Estimated by a model fitted to DFT

| compound | functional | remark | work of separation [J/m²] |
|---|---|---|---|
| Fddd Ag2SeO4(111) on P63/mmc InSe(0001) | surrogate r2SCAN+rVV10 | - | 0.42 |
| InTe(100) [Fm$\bar{3}$m]/Ir$_{3}$Ge$_{7}$(100) [Im$\bar{3}$m] | surrogate r2SCAN+rVV10 | - | 1.16 |
| Fm-3m LaBi(100) on P42/nmc ZrO2(101) | surrogate r2SCAN+rVV10 | this method failed a lab check: work of separation | 0.86 |
| Mo$_{2}$GaC(0001) [P6$_{3}$/mmc]/ZrS(001) [P4/nmm] | surrogate r2SCAN+rVV10 | - | 2.71 |
| Bi(0001) [R$\bar{3}$m]/Nb$_{2}$B$_{3}$(111) [Cmcm] | surrogate r2SCAN+rVV10 | - | 1.47 |
| Al$_{2}$O$_{3}$(0001) [R$\bar{3}$c]/Ba$_{2}$NF(01$\bar{1}$2) [R$\bar{3}$m] | surrogate r2SCAN+rVV10 | - | 1.73 |
| interface between Ba(110) and Y$_{2}$Si$_{2}$O$_{7}$(111) | surrogate r2SCAN+rVV10 | this method failed a lab check: a work of adhesion's change between two substrates | 0.94 |
| CaCl$_{2}$(100) [Pnnm]/BaZrO$_{3}$(100) [Pm$\bar{3}$m] | surrogate r2SCAN+rVV10 | - | 0.92 |
| P2/c MgWO4(010) on Fm-3m BaSe(100) | surrogate r2SCAN+rVV10 | - | 0.85 |
| Mg(10$\bar{1}$1) [P6$_{3}$/mmc]/PtTe$_{2}$(0001) [P$\bar{3}$m1] | surrogate r2SCAN+rVV10 | - | 0.93 |
| YSi(111) [Cmcm]/AlGaAs$_{2}$(001) [P$\bar{4}$m2] [zincblende (100)] | surrogate r2SCAN+rVV10 | this method failed a lab check: work of separation | 1.39 |
| interface between Li(110) and OsB$_{2}$(210) | surrogate r2SCAN+rVV10 | this method has passed no lab check, and failed one on pairs that react | 2.66 |
| Ta$_{2}$Te$_{3}$(20$\bar{1}$) [C2/m]/Ir(110) [Fm$\bar{3}$m] | surrogate r2SCAN+rVV10 | - | 1.72 |
| Sc$_{2}$C(0001) [P$\bar{3}$m1]/CuAlTe$_{2}$(103) [I$\bar{4}$2d] | surrogate r2SCAN+rVV10 | this method failed a lab check: work of separation | 2 |
| AuZn(111) [Pm$\bar{3}$m]/TaB$_{2}$(10$\bar{1}$1) [P6/mmm] | surrogate r2SCAN+rVV10 | - | 2.15 |
| Mo$_{2}$GaC(0001) [P6$_{3}$/mmc]/HoHg(111) [Pm$\bar{3}$m] | surrogate r2SCAN+rVV10 | - | 3.46 |